formula, space group, system, functional, mean tensile surface stress (τ11 + τ22)/2 [N/m]
InP (11-22), No. 186, -, ML-DFT (r2SCAN), 0.4
Zn3In12Sb13As2Se9 (101), No. 63, -, ML-r²SCAN+rVV10, 0.6
TbZrAl (001), No. 139, -, ML-r²SCAN+rVV10, 0.8
Sc2ZnO4 (40-1), No. 12, -, ML-DFT (r2SCAN), 1.1
LiIn4AlS8 (100), No. 216, -, ML-r²SCAN+rVV10, 0.6
Ta2O, P-31m, (11-21) surface, ML-DFT (r2SCAN), 2.4
BiPS (101), No. 129, -, ML-DFT (r2SCAN), 0.4
La3HfVZn12Au3 (11-20), No. 174, -, ML-DFT (r2SCAN), 0.9
SmCuGe (0001), No. 194, -, ML-DFT (r2SCAN), 0.0
Eu6Zr3Ir2O2, P4122, (110) surface, ML-DFT (r2SCAN), 0.7
CaTiO3 (100), No. 38, -, ML-DFT (r2SCAN), 1.6
La2Y2PS3, C2, (100) surface, ML-r²SCAN+rVV10, 1.0
Lu3BS6 (010), No. 58, -, ML-DFT (r2SCAN), 0.1
Ca5SrTe6 (10-1), No. 12, -, ML-r²SCAN+rVV10, 0.7
La2Co3As4 (110), No. 115, -, ML-DFT (r2SCAN), 0.7
LaSb (010), No. 63, -, ML-r²SCAN+rVV10, 0.5
KCaAsTe3 (100), No. 14, -, ML-r²SCAN+rVV10, 0.2
MgTe2F10 (100), No. 15, -, ML-r²SCAN+rVV10, 0.2
BaCa2Bi2, P-3m1, (10-10) surface, ML-r²SCAN+rVV10, 0.0
Ni20InB14 (100), No. 225, -, ML-DFT (r2SCAN), 2.9
TaFe2InSe4 (102), No. 121, -, ML-DFT (r2SCAN), 0.2
Sc4Pd3Zn, R-3m, (0001) surface, ML-DFT (r2SCAN), 1.6
ScAg, Pm-3m, (111) surface, ML-DFT (r2SCAN), 1.2
SrLa2O4 (110), No. 227, -, ML-DFT (r2SCAN), -0.2
Ir2Al2Ge (001), No. 12, -, ML-DFT (r2SCAN), 1.5
SnGeSe2 (01-12), No. 166, -, ML-r²SCAN+rVV10, -0.1
ScCoBiSb2Se7 (30-1), No. 12, -, ML-DFT (r2SCAN), 0.4
HfAs, P63/mmc, (21-30) surface, ML-DFT (r2SCAN), 1.2
Y2CoAs3 (11-1), No. 15, -, ML-DFT (r2SCAN), 0.9
SrCaMg2Si2 (001), No. 1, -, ML-DFT (r2SCAN), 0.3
Cs2RuCl4F2 (103), No. 139, -, ML-r²SCAN+rVV10, 0.1
NiGeO3 (01-18), No. 167, -, ML-r²SCAN+U, 1.0